Estimated by a model fitted to DFT

According to estimated HSE06, Re on In's site next to S on P's site in zinc-blende InP (space group F-43m) has a binding energy Eb for (Re_In-S_P)⁺ from Re_In⁰ + S_P⁺ (positive if bound) of 0.27 eV. At the estimated HSE06 level, the Crᵢ–As_N pair in hexagonal boron nitride shows a binding energy Eb for (As_N-Crᵢ)²⁺ from As_N⁰ + Crᵢ²⁺ (positive if bound) of 0.99 eV. According to estimated HSE06, Cl on P's site next to interstitial F in zinc-blende GaP (space group F-43m) has a binding energy Eb for neutral pair from neutral constituents (positive if bound) of 2.27 eV. According to ML-estimated HSE06, La on Ge's site next to Si on Ge's site in α-quartz GeO2 (space group P3121) has a binding energy Eb for Fermi level at the host's own trapped hole's level (positive if bound) of 0.56 eV. At the ML-estimated HSE06 level, the Y_Si–Cl_O pair in hafnon (hafnium orthosilicate) shows a binding energy Eb for (Cl_O-Y_Si)³⁺ from Cl_O⁺ + Y_Si²⁺ (positive if bound) of 0.78 eV. At the ML-predicted HSE06 level, the Se_O–Al_In pair in InGaZnO₄ (IGZO) (space group #10) (an ordered alloy) shows a binding energy Eb for (Al_In-Se_O)⁺ from Al_In⁰ + Se_O⁺ (positive if bound) of 0.44 eV. According to ML-predicted HSE06, the Siᵢ–Fᵢ pair in α-quartz silicon dioxide (space group #154) has a binding energy Eb for EF at midgap (positive if bound) of 3.46 eV. At the estimated HSE06 level, the Liᵢ–Hᵢ pair in ZnO (zinc(II) oxide) shows a binding energy Eb for EF at midgap (positive if bound) of -0.34 eV. At the estimated HSE06 level, Au on Si's site next to P on Ge's site in zinc-blende SiGe (space group F-43m) (an ordered alloy) shows a binding energy Eb for (Au_Si-P_Ge)⁰ from Au_Si⁻ + P_Ge⁺ (positive if bound) of 0.89 eV. According to ML-estimated HSE06, the Sc_Mg–La_Mg pair in MgO (magnesia) has a binding energy Eb for (La_Mg-Sc_Mg)⁺ from La_Mg⁺ + Sc_Mg⁰ (positive if bound) of 0.17 eV. At the ML-predicted HSE06 level, the Si_Hf–Re_Hf pair in o-hafnium dioxide (space group #29) shows a binding energy Eb for (Re_Hf-Si_Hf)³⁻ from Re_Hf²⁻ + Si_Hf⁻ (positive if bound) of 0.21 eV. At the estimated HSE06 level, the Coᵢ–Sb_Si pair in Si (silicon) shows a binding energy Eb for (Sb_Si-Coᵢ)⁺ from Sb_Si⁺ + Coᵢ⁰ (positive if bound) of -0.11 eV. At the surrogate HSE06 level, the Na_Al–Mg_Al pair in alpha-aluminium oxide (space group #167) shows a binding energy Eb for EF at midgap (positive if bound) of -0.96 eV. According to estimated HSE06, the Ge_Zr–F_O pair in ordered Hf₀.₅Zr₀.₅O₂ (space group #7) (an ordered alloy) has a binding energy Eb for (F_O-Ge_Zr)⁻ from F_O⁺ + Ge_Zr²⁻ (positive if bound) of 0.72 eV. At the ML-HSE06 level, Mo on B's site next to a vacancy of B in cubic BAs (space group F-43m) shows a binding energy Eb for EF at midgap (positive if bound) of 2.3 eV. According to ML-HSE06, the P_N–Hf_Ga pair in GaN (gallium(III) nitride) has a binding energy Eb for neutral pair from neutral constituents (positive if bound) of -0.22 eV.